ML estimates for possibly hypothetical materials

Calculations on a-Hf-Sc-Zr-O-N (cation ratio Hf:Sc:Zr = 74:23:3, N/(N+O) = 0.38) with ML-r²SCAN+rVV10 (remark: a learned potential made the glass) yield a formation energy of -2.96 eV per atom.
Calculations on the (100) surface of CaRhSi2 in Pnma with ML-r2SCAN meta-GGA yield an electron work function of 2.82 eV.
Calculations on a (102)-oriented monoclinic ZnSeO3·2H2O surface in P21/c, #14 (from the bulk band edges) with ML-r2SCAN meta-GGA yield a valence band maximum below the vacuum level of 7.14 eV.
With ML-r²SCAN+rVV10, we obtain for monoclinic K16P8PdPt3S32 in Pm, #6 a Tr(κL)/3 of the isotopically pure material at 300 K (BTE, r2SCAN functional) of 0.38 W m-1 K-1.